Rough figures, taken from calculations and perturbed at random.

The approximate HSE06 number for the (1−/2−) level relative to the valence band maximum of Mg on Ga's site next to Zn on Ga's site in zinc-blende GaAs (F-43m) (remark: Mg_Ga–Zn_Ga(-1) may not be converged) is about 0.6 eV.
If approximate r2SCAN is used for Hf(i) diffusion in zinc blende indium phosphide (F-43m, cubic, charge state +2), the resulting ΔEm for 3D migration is about 1.21 eV.
Based on approximate HSE06, the binding energy of the complex (neutral pair from neutral constituents, positive means attraction) for the H–Ti complex (H(i)–Ti(Al)) in 2H-aluminum nitride is estimated at 2.28 eV.
Note on Hf migration by the interstitial mechanism in Al2O3 (R-3c, corundum, charge +4) (remark: 1 of the search's elastic bands or relaxations gave no result, which could hide a lower path): ΔEm for 3D migration with approximate HSE06 is 4.22 eV.
Property: (1−/2−) level's depth below the conduction band minimum; system: the C–Au complex (C(i)–Au(Si)) in diamond cubic silicon (Fd-3m, cubic) (remark: Au_Si–C_i(-1) can rearrange into a lower defect; Au_Si–C_i can rearrange into a lower defect); approximate HSE06 value: 0.51 eV.
